ML-DFT-r2SCAN predicts that amorphous Ti48S29La23 oxide (remark: a learned potential made the glass) has a formation energy per atom of -2.9 eV atom⁻¹.
ML-DFT-r2SCAN gives amorphous La53Si47 oxide (remark: a learned potential made the glass) a formation energy per atom of -3.4 eV atom⁻¹.
ML-DFT-r2SCAN gives amorphous S88Ta12 oxide (remark: a learned potential made the glass) a formation energy per atom of -2.1 eV atom⁻¹.
ML-r²SCAN+D3 predicts that amorphous Si21Sb17Ge6Se56 (remark: a learned potential made the glass) has a formation energy per atom of -0.2 eV atom⁻¹.
ML-r²SCAN+D3 predicts that glassy Al2Sb29Se69 (remark: a learned potential made the glass) has a formation energy per atom of -0.1 eV atom⁻¹.
ML-r²SCAN+D3 predicts that glassy Sn28Si11Te24Se37 (remark: a learned potential made the glass) has a formation energy per atom of -0.2 eV atom⁻¹.
ML-r²SCAN+D3 predicts that glassy As13Sb22Te50Se15 (remark: a learned potential made the glass) has a formation energy per atom of 0.0 eV atom⁻¹.
ML-DFT-r2SCAN gives glassy 31Al2O3·24La2O3·45TeO2 (remark: a learned potential made the glass) a formation energy per atom of -2.8 eV atom⁻¹.
ML-r²SCAN+D3 gives glassy Si21As33Te46 (remark: a learned potential made the glass) a formation energy per atom of 0.1 eV atom⁻¹.
ML-r²SCAN+D3 gives glassy Ga5Si13Te56Se26 (remark: a learned potential made the glass) a formation energy per atom of -0.1 eV atom⁻¹.
ML-DFT-r2SCAN gives amorphous Ge62La26Ti12 oxynitride with 35% N (remark: a learned potential made the glass) a formation energy per atom of -2.0 eV atom⁻¹.
ML-DFT-r2SCAN gives glassy 35.8SrO·33.5MgO·11.7Al2O3·19SiO2 (remark: a learned potential made the glass) a formation energy per atom of -3.1 eV atom⁻¹.
ML-r²SCAN+D3 gives glassy Sb37Se63 (remark: a learned potential made the glass) a formation energy per atom of -0.2 eV atom⁻¹.
ML-r²SCAN+D3 predicts that amorphous Se29Sb15S56 (remark: a learned potential made the glass) has a formation energy per atom of 0.0 eV atom⁻¹.
ML-DFT-r2SCAN predicts that amorphous Si59Y21Ta20 oxide (remark: a learned potential made the glass) has a formation energy per atom of -3.1 eV atom⁻¹.
ML-r²SCAN+D3 gives amorphous As38Ge15S38Se9 (remark: a learned potential made the glass) a formation energy per atom of -0.1 eV atom⁻¹.
ML-r²SCAN+D3 gives glassy As35Se10S55 (remark: a learned potential made the glass) a formation energy per atom of 0.0 eV atom⁻¹.
ML-DFT-r2SCAN predicts that amorphous Si80Sr14Mg6 oxynitride with 14% N (remark: a learned potential made the glass) has a formation energy per atom of -2.7 eV atom⁻¹.
ML-r²SCAN+D3 gives amorphous As20Ga13Ge13S54 (remark: a learned potential made the glass) a formation energy per atom of -0.3 eV atom⁻¹.
ML-DFT-r2SCAN predicts that glassy 49.4SnO2·30.1SrO·13.9Y2O3·6.6Ta2O5 (remark: a learned potential made the glass) has a formation energy per atom of -2.7 eV atom⁻¹.
ML-DFT-r2SCAN gives amorphous Ge79Al21 oxynitride with 8% N (remark: a learned potential made the glass) a formation energy per atom of -2.2 eV atom⁻¹.
ML-r²SCAN+D3 gives glassy Ge18Si15Sb7S60 (remark: a learned potential made the glass) a formation energy per atom of -0.4 eV atom⁻¹.
ML-DFT-r2SCAN gives amorphous Si61Sc39 oxynitride with 40% N (remark: a learned potential made the glass) a formation energy per atom of -2.4 eV atom⁻¹.
ML-DFT-r2SCAN gives amorphous Si50Al20Sc18Ti12 oxide (remark: a learned potential made the glass) a formation energy per atom of -3.1 eV atom⁻¹.
ML-DFT-r2SCAN gives amorphous Ge74Mg26 oxynitride with 23% N (remark: a learned potential made the glass) a formation energy per atom of -1.9 eV atom⁻¹.
ML-r²SCAN+D3 gives amorphous Te8Sb9Se83 (remark: a learned potential made the glass) a formation energy per atom of 0.0 eV atom⁻¹.
ML-r²SCAN+D3 gives glassy Ge37Sb13Te50 (remark: a learned potential made the glass) a formation energy per atom of 0.1 eV atom⁻¹.
ML-DFT-r2SCAN gives amorphous Si96Ru4 oxynitride with 18% N (remark: a learned potential made the glass) a formation energy per atom of -2.5 eV atom⁻¹.
ML-r²SCAN+D3 predicts that melt-quenched amorphous Ga72Sb28 (remark: a learned potential made the glass) has a formation energy per atom of -0.3 eV atom⁻¹.
ML-DFT-r2SCAN predicts that amorphous Al60Si40 oxynitride with 22% N (remark: a learned potential made the glass) has a formation energy per atom of -2.6 eV atom⁻¹.
ML-DFT-r2SCAN gives amorphous As49Al38Sc13 oxynitride with 24% N (remark: a learned potential made the glass) a formation energy per atom of -2.2 eV atom⁻¹.
ML-DFT-r2SCAN gives glassy 44Y2O3·39.4Ga2O3·16.5SiO2 (remark: a learned potential made the glass) a formation energy per atom of -3.0 eV atom⁻¹.